Approximate values from a learned model for materials that may not exist (not first-principles results).

Crystal; Symmetry; System; Functional; Remark; Result
K(110) on YF3(010) (β-YF3 structure); -; -; ML-r2SCAN+rVV10 with HSE06 band edges; -; n-SBH 1.89 eV
tetragonal W2SnAgGa7Mg2; P-4m2, tetragonal; -; ML-r²SCAN; -; unscreened plasma frequency 3.12 eV
gallium antimonide (100) with a Pt3Pb overlayer; -; -; ML-r²SCAN; -; interface energy E_int -0.71 J m-2
glassy Ti0.55Se0.32Ga0.07As0.06; -; -; ML-r2SCAN+rVV10; a learned potential made the glass; density 5.01 g/cm3
antimony(01-12)–single-layer zirconium diselenide interface; -; -; ML-r2SCAN+rVV10 with HSE06 band edges; this method failed a lab check; n-SBH 0.23 eV
hexagonal GaNaSi; P-6m2, hexagonal; -; ML-GGA-PBEsol; -; compression modulus 40.8 GPa
tetragonal Ga3CuAs2Se2; P-4m2, tetragonal; N dopant on a Se site; ML-r2SCAN with HSE06 band edges; further charges may be stable; charge-state transition level (0/-) referenced to the VBM 0.10 eV
cubic Sc3Te6As8; Fm-3m, cubic; -; ML-PBEsol with spin–orbit coupling; -; room-temperature resistivity 95 μΩ cm
amorphous Al0.9Ta0.1O1.16N0.29 on 4H-SiC; -; -; ML-r2SCAN with hybrid band edges; "a learned potential made the glass; this method failed a lab check"; CBO (Al0.9Ta0.1O1.16N0.29 minus 4H-SiC) 0.78 eV
Hg0.0625Mg0.9375S0.6875Se0.3125–In0.375Ga0.625As0.3125P0.6875 heterointerface, strained to GaAs0.8125Sb0.1875 (110); -; -; ML-HSE06 with spin–orbit coupling; this method failed a lab check; Ev(Hg0.0625Mg0.9375S0.6875Se0.3125) - Ev(In0.375Ga0.625As0.3125P0.6875) -1.72 eV
orthorhombic BiSb2Se4; Cmcm, orthorhombic; -; ML-HSE; -; predicted band gap Eg 0.00 eV
tetragonal HfAsV2O9Cl; P4/n, tetragonal; -; ML-r2SCAN+U+rVV10; -; compression modulus 57 GPa